Within ML-DFT-PBEsol, Zr5Ti4NbN8 (space group P4mm) is found to have a shear modulus of 142 GPa. the monoclinic NdSe2(100)/tetragonal CdAs2(100) interface, coincidence cell 2 was studied in ML-r²SCAN+rVV10 (remark: this method failed a lab check), where its work of separation equals 0.6 J/m². The (01-18) surface of Al2CoSi3 (space group R3m) was studied in an ML model of the study of adsorption in HSE06 (starting from r²SCAN+rVV10's structures), where its adsorption energy of H by HSE06 equals -0.5 eV. Within ML-r²SCAN+rVV10, V2USe6 (space group C2/m) is found to have a formation energy of -1.0 eV/atom. Within ML-r²SCAN+rVV10, the rhombohedral PdCoO2(0001)/cubic HfN(100) interface (remark: this method failed a lab check) is found to have a work of separation of 4.7 J/m². La3NpTe2 (space group Cmmm) was studied in ML-r²SCAN+rVV10, where its formation energy equals -1.2 eV/atom. Within ML-r²SCAN+rVV10, non-crystalline Al2O3–TiO2–ZrO2–SiO2 (22 mol% Al2O3, 35.4 mol% TiO2, 29.3 mol% ZrO2, 13.4 mol% SiO2) (remark: a learned potential made the glass) is found to have a Young's modulus of 128 GPa. Within ML-DFT-HSE06, Li on the Hg site in HgIn4As4Se (space group R3m) (remark: further charges may be stable) is found to have a transition level above valence band (0/-1) of 0.0 eV. MnMoO4 (space group I41/amd) was studied in ML-r²SCAN+U, where its mean linear thermal expansion at 300 K equals 9 ppm/K. the SiGe (Ge fraction 0.40625)/Si heterojunction, pseudomorphic on Si0.25Ge0.75(110) was studied in ML-HSE06+SOC (remark: this method failed a lab check), where its electron barrier from the first layer into the second equals -0.3 eV. Within ML-r²SCAN+rVV10 with HSE06 band edges, Te on the I site in ReI3 (space group P21/m) (remark: further charges may be stable) is found to have a transition level above valence band (0/-1) of 1.0 eV. Within ML-r²SCAN+rVV10, Rb2PaI2Br4 (space group C2/m) is found to have an electron effective mass of 12 m_e. Within ML-r²SCAN+rVV10, Rb2SrI2Cl2 (space group I4/mmm) is found to have a hole mass of 3.1 m_e. Th3N4 (space group R-3m) was studied in ML-DFT-r2SCAN, where its electronic permittivity by r2SCAN equals 8. A Zn self-interstitial in TiZn2Si2WC4N12 (space group Cc) (at the chemical potential limit most favorable to the defect) was studied in ML-r²SCAN with HSE06 band edges (remark: further charges may be stable), where its formation energy with Fermi level in mid gap equals 2.0 eV. RbNa2Sc(VO4)2 (space group P-3m1) was studied in ML-DFT-r2SCAN, where its electronic permittivity equals 3.3.